Estimates, from a fitted model

compound | ML-estimated volume per atom [Å³]
H$_7$S$_2$NC$_4$ClF is 11.9
H8S8BrC16O4Cl4 is 15.1
Bi$_{0.29}$Na$_{0.71}$Ti$_{0.4}$Zr$_{0.6}$O$_3$ is 12.2
GdZnAg (#189) is 21
MnSn$_4$Fe is 19.4
LaW$_{12}$C$_6$ is 13.2
GaH11GeC3O is 10.7
Zr2Al5 is 17.5
Cs2HgCl2Sb2O12 is 17.8
ZrB$_3$Pb$_2$Cl$_{17}$ is 27
Al$_2$Ni$_3$Sb$_4$ (#63) is 18.6
Sn8Cl4F4BrN2 is 23
Na$_3$TbS$_2$O$_8$ is 13.1
CsV$_3$O$_8$ is 15.1
GdCuTa$_2$O$_8$ is 12.0
Tm7RhBr12 is 30
Nb$_2$C is 13.9
RbFeC$_2$ is 20
SbErPt is 23
Tl$_2$Re$_3$H$_3$C$_3$S$_4$O$_6$ is 16.9
H$_{10}$NiGa$_6$Br is 13.9
Mg$_3$Ti$_3$Zn$_2$Pt$_3$O$_{17}$ is 10.7
PrLiAs$_2$ is 21
Li$_2$TiSO$_6$ is 10.8